Please note that all values here are machine-learned estimates of the indicated method's results, not actual calculations or measurements. Some random noise has been added.

For C54-type titanium disilicide (111) coated with Al3Sc(111), with a sheet density of 3.7e14 chlorine atoms per cm² at the boundary (remark: this method has passed no lab check, and failed one on pairs that react), the impurity-modified work of separation expected from ML-r²SCAN+rVV10 is 0.7 J/m².
For copper(001) in contact with TiSi-terminated pentatitanium trisilicide (10-11) across an interface containing 4.1 atoms of chlorine per square nanometre (remark: this method has passed no lab check, and failed one on pairs that react), the ML-r²SCAN+rVV10 work of separation is 1.2 J/m².
For an overlayer of rhodium(111) on PtCoO2(11-20) with 10.4 magnesium atoms per square nanometre at the buried interface (remark: this method has passed no lab check, and failed one on pairs that react), the ML-r²SCAN+rVV10 relaxed adhesion energy (work per area to split the interface, minimized over which surface keeps the impurity) is 3.21 J/m².
Within ML-r2SCAN meta-GGA, the relaxed separation work for titanium(0001) bonded to Sr-terminated strontium hafnate (010) with 4.5e14 atoms/cm² of carbon in between (remark: not checked against measurements) comes to about 1.6 J/m².
For a system consisting of the interface between chromium(110) and nickel germanide (210) containing silicon at 0.50 monolayer coverage (remark: not checked against measurements), the ML-r2SCAN meta-GGA work of separation (relaxed separated slabs minus the joined interface, per unit area, with the impurity on its preferred side) is about 2.4 J/m².
With the ML-r²SCAN+rVV10 functional, the work of separation after relaxation for tin(100) on V-terminated vanadium aluminum carbide (0001) with hydrogen impurities at 1.2e15 cm⁻² trapped beneath the film (remark: this method has passed no lab check, and failed one on pairs that react) works out to 1.01 J/m².
The ML-r²SCAN+rVV10 prediction for the separation energy per unit area (after relaxation, impurity kept on the side that minimizes the energy) of nickel monoaluminide (110)/rhenium diboride (11-20) with 1.3e15 oxygen atoms per square centimetre between film and substrate (remark: this method has passed no lab check, and failed one on pairs that react) is about 1.9 J/m².
In ML-r²SCAN+rVV10, the relaxed work of separation (impurity left on the energetically preferred surface) associated with an overlayer of CuAu(101) on molybdenum monoboride (112) with fluorine at 0.83 monolayer coverage at the buried interface (remark: this method has passed no lab check, and failed one on pairs that react) is 0.82 J/m².
For the relaxed interfacial work of separation of the AgMg(110)/Mg-terminated magnesium diboride (0001) stack with 1.2e15 fluorine atoms per square centimetre between the layers (remark: this method has passed no lab check, and failed one on pairs that react), ML-r²SCAN+rVV10 yields about 0.6 J/m².
Within ML-r2SCAN meta-GGA, the separation energy per unit area (after relaxation, impurity kept on the side that minimizes the energy) for nickel(001)/Mg-terminated potassium magnesium fluoride (001) with 6.4e14 atoms/cm² of titanium between film and substrate (remark: not checked against measurements) comes to 1.2 J/m².
For the interface between antimony(0001) and Ta-terminated ditantalum nitride (0001) containing manganese at 1.00 monolayer coverage (remark: this method has passed no lab check, and failed one on pairs that react), the relaxed film-substrate work of separation expected from ML-r²SCAN+rVV10 is about 3.13 J/m².
The ML-r2SCAN meta-GGA functional places the impurity-modified work of separation for niobium(110) on titanium nitride (110) with an amount of chlorine equivalent to 3/4 ML between them (remark: not checked against measurements) at about 0.7 J/m².
